# Machine-learning estimates for materials that may not exist (not calculations)

1. Ca3Ta2O6 [R-3c]: ML-r²SCAN+U DOS effective mass m_d* of the conduction band 4 m₀
2. YMgTiO4 [I4/mmm]: ML-DFT (r2SCAN) DOS effective mass m_d* of the conduction band 2.0 m₀
3. CaCd2Te3 [Cc]: ML-r²SCAN+rVV10 DOS effective mass m_d* of the conduction band 0.20 m₀
4. K2CrF8 [C2/m]: ML-DFT (r2SCAN) DOS effective mass m_d* of the conduction band 18 m₀
5. Cs4CdSb2 [R-3m]: ML-r²SCAN+rVV10 DOS effective mass m_d* of the conduction band 0.27 m₀
6. Mg3V2Na4O14 [C2/c]: ML-r²SCAN+U DOS effective mass m_d* of the conduction band 11 m₀
7. Gd4Zn4AsP3SO3 [Ccc2]: ML-DFT (r2SCAN) DOS effective mass m_d* of the conduction band 0.6 m₀
8. Fr2KYCl6 [Fm-3m]: ML-r²SCAN+rVV10 DOS effective mass m_d* of the conduction band 2.2 m₀